Estimates from a network trained on simulations for known or invented materials:

MgAg2Sn [P4/mmm]
functional: ML-r2SCAN meta-GGA
resistivity times mean free path along worst axis: 13.0 ×10⁻¹⁶ Ω m²

orthorhombic SrMgNiIn2 [Imm2]
functional: ML-r2SCAN meta-GGA
resistivity times mean free path along worst axis: 15.1 ×10⁻¹⁶ Ω m²

trigonal MgTi2VIr3O14 [P-31c]
functional: ML-r2SCAN meta-GGA
resistivity times mean free path along worst axis: 75 ×10⁻¹⁶ Ω m²

monoclinic AgZn2In [Cm]
functional: ML-r2SCAN meta-GGA
resistivity times mean free path along worst axis: 11.9 ×10⁻¹⁶ Ω m²